Surrogate-model predictions

SiC, vacancy-assisted N on C sites (with V_C), q = -2, 3C by surrogate HSE06 -> kinetic barrier to long-range diffusion 3.88 eV
WSe2 in P63/mmc, interstitial Ta atoms [+1], bulk 2H by surrogate r2SCAN -> energy barrier for diffusion (excluding formation) 1.69 eV
rhombohedral LaAlO3, Co_int, q = +2 by ML-estimated r2SCAN -> migration barrier 2.25 eV
ZnTe in F-43m, Lu migration by the interstitial mechanism, zinc-blende, charge +1 by estimated HSE06 -> migration barrier 1.37 eV
Sc2O3 in Ia-3, C_O with a neighbouring V_O, q = 0, bixbyite by surrogate r2SCAN -> migration barrier 2.34 eV
Al2O3, Cd_Al-V_Al pair in the -4 charge state, corundum by ML-predicted HSE06 -> migration barrier 2.43 eV
SiO2, Ga on interstitial sites, q = +1, α-quartz by surrogate r2SCAN -> kinetic barrier to long-range diffusion 0.27 eV
fluorite-type CoSi2, vacancy-assisted Mn on Si sites (with V_Si) by surrogate r2SCAN -> long-range migration barrier 1.98 eV
ZrO2 in P21/c, As migration by the vacancy mechanism, monoclinic, on Zr's site, paired with a vacancy of Zr, charge -3 by surrogate HSE06 -> migration barrier 3.45 eV
wurtzite ZnO, interstitial Cu in charge state +2 by ML-estimated r2SCAN -> migration barrier 0.54 eV
YF3, Br_int, q = +1, orthorhombic by ML-predicted HSE06 -> activation energy for migration 0.95 eV
germanium, +1 state of the interstitial K atom by estimated r2SCAN -> migration barrier 1.29 eV
GaAs in F-43m, Cd_i, q = +2, zinc-blende by ML-estimated r2SCAN -> activation energy for migration 0.57 eV
TiO2, Mn in interstitial configuration carrying total charge +2, rutile by ML-r2SCAN -> migration barrier 0.93 eV
Si in Fd-3m, Ge interstitial in charge state -2, diamond-cubic by ML-estimated r2SCAN -> energy barrier for diffusion (excluding formation) 0.73 eV
TaC in Fm-3m, Re hopping via vacancies, rock-salt, on C's site, paired with a vacancy of C by ML-estimated r2SCAN -> activation energy for migration 3.98 eV
wurtzite GaN, interstitially diffusing Ag in charge state +1 by ML-estimated r2SCAN -> migration barrier 0.79 eV
fluorite CaF2, mobile interstitial Ge carrying total charge +4 by surrogate r2SCAN -> activation energy for migration 2.39 eV
BeO, P_i carrying total charge -1, wurtzite by surrogate HSE06 -> migration barrier 1.5 eV